Crystal, Theory, Remark, Energy of formation from the elements [eV/atom]
amorphous Ge34Al34La32 oxide, ML-r²SCAN+rVV10, a learned potential made the glass, -2.9